Machine-learning estimates, not calculations

Q: What does ML-r²SCAN+rVV10 give for the platinum digermanide (010)/tungsten carbide (101̄1) interface?
A: The work of separation is 3.03 J/m².

Task: estimate the ML-r²SCAN+rVV10 result for the tungsten ditelluride (001)/cadmium telluride (110) interface (remark: this method failed a lab check: work of separation).
Answer: work of separation 0.22 J/m²

Q: What does ML-r²SCAN+rVV10 give for Cmcm ScGe(001) on R-3m PtCoO2(0001)?
A: The work of separation is 5.22 J/m².

Task: estimate the ML-r²SCAN+rVV10 result for Pnma Nb2C(201) on P63/mmc Tm(0001).
Answer: work of separation 3.7 J/m²

Q: What does ML-r²SCAN+rVV10 give for R-3m MoB2(01-12) on P4/mmm NbRu(111)?
A: The work of separation is 4.36 J/m².

Task: estimate the ML-r²SCAN+rVV10 result for the tantalum nitride (101̄0) (P6̄m2)/cesium oxide (101̄4) interface (remark: this method failed a lab check: work of separation).
Answer: work of separation 0.75 J/m²

Task: estimate the ML-r²SCAN+rVV10 result for the CuAu₃(100)/sodium(110) interface.
Answer: work of separation 1.68 J/m²

Q: What does ML-r²SCAN+rVV10 give for the silver(111)/tetragonal germanium dioxide (101) interface (remark: this method failed a lab check: work of separation)?
A: The work of separation is 0.97 J/m².

Q: What does ML-r²SCAN+rVV10 give for the TaIr₃(111)/Pd₇Se₂(100) interface?
A: The work of separation is 3.68 J/m².

Q: What does ML-r²SCAN+rVV10 give for the TaRu(101)/molybdenum digermanide (001) interface?
A: The work of separation is 3.99 J/m².

Q: What does ML-r²SCAN+rVV10 give for the hafnium triselenide (001)/indium niobate (110) interface?
A: The work of separation is 0.43 J/m².

Q: What does ML-r²SCAN+rVV10 give for the zinc aluminate (111)/rubidium selenide (111) interface?
A: The work of separation is 1.78 J/m².

Q: What does ML-r²SCAN+rVV10 give for the scandium monogermanide (010)/rhenium(101̄1) interface?
A: The work of separation is 3.87 J/m².

Q: What does ML-r²SCAN+rVV10 give for the zirconium monotelluride (112̄0)/cadmium telluride (100) interface (remark: this method failed a lab check: work of separation)?
A: The work of separation is 1.07 J/m².

Task: estimate the ML-r²SCAN+rVV10 result for the Pt₃Ge(211)/AlInN₂(010) [wurtzite (10-10)] interface (remark: this method failed a lab check: work of separation).
Answer: work of separation 2.62 J/m²

Task: estimate the ML-r²SCAN+rVV10 result for the HfRu(111)/barium hydride bromide (001) interface (remark: this method failed a lab check: work of separation).
Answer: work of separation 0.8 J/m²

Task: estimate the ML-r²SCAN+rVV10 result for C2/m Nb2Se(100) on P4/nmm LiOH(001) (remark: this method failed a lab check: work of separation).
Answer: work of separation 0.44 J/m²

Q: What does ML-r²SCAN+rVV10 give for the α-W(110)/Bi₂In₄S₉(001) interface (remark: this method failed a lab check: work of separation)?
A: The work of separation is 2.64 J/m².

Task: estimate the ML-r²SCAN+rVV10 result for the palladium diarsenide (110)/nickel(111) interface.
Answer: work of separation 2.65 J/m²

Q: What does ML-r²SCAN+rVV10 give for Pmmn TaNi3(010) on Fm-3m ScSe(100)?
A: The work of separation is 2.56 J/m².

Q: What does ML-r²SCAN+rVV10 give for the thallium(101̄0)/platinum monogermanide (011) interface?
A: The work of separation is 1.42 J/m².

Q: What does ML-r²SCAN+rVV10 give for the tantalum diantimonide (201̄)/Cu₂CdGeTe₄(110) interface (remark: this method failed a lab check: work of separation)?
A: The work of separation is 0.81 J/m².

Task: estimate the ML-r²SCAN+rVV10 result for the magnesium diboride (101̄1)/trinickel silicide (111) interface.
Answer: work of separation 3.61 J/m²

Q: What does ML-r²SCAN+rVV10 give for niobium(110) on a silica(0001) (quartz type) substrate (remark: this method failed a lab check: a work of adhesion's change between two substrates)?
A: The work of separation is 0.31 J/m².

Q: What does ML-r²SCAN+rVV10 give for the tantalum hemicarbide (0001)/aluminum antimonide (110) interface (remark: this method failed a lab check: work of separation)?
A: The work of separation is 2.59 J/m².

Q: What does ML-r²SCAN+rVV10 give for Fd-3m MgCu2(111) on R-3m SnSb2Te4(0001) (remark: this method failed a lab check: work of separation)?
A: The work of separation is 1.17 J/m².

Q: What does ML-r²SCAN+rVV10 give for calcium(001) on a zirconia(110) (polar orthorhombic hafnia type) substrate (remark: this method failed a lab check: a work of adhesion's change between two substrates)?
A: The work of separation is 1.67 J/m².

Q: What does ML-r²SCAN+rVV10 give for the copper(111)/barium hexafluorostannate (112̄0) interface (remark: this method failed a lab check: work of separation)?
A: The work of separation is 0.35 J/m².

Task: estimate the ML-r²SCAN+rVV10 result for the zirconium nitride (100)/ScRh₃(110) interface.
Answer: work of separation 3.2 J/m²

Q: What does ML-r²SCAN+rVV10 give for the RbSmSe₂(101̄1)/CaZn₂As₂(101̄1) interface?
A: The work of separation is 0.51 J/m².

Q: What does ML-r²SCAN+rVV10 give for the zirconium ditelluride (0001)/RbHoS₂(0001) interface (remark: this method failed a lab check: work of separation)?
A: The work of separation is 0.29 J/m².

Task: estimate the ML-r²SCAN+rVV10 result for Im-3m Mo(110) on R-3m CaGa2As2(11-20) (remark: this method failed a lab check: work of separation).
Answer: work of separation 2.61 J/m²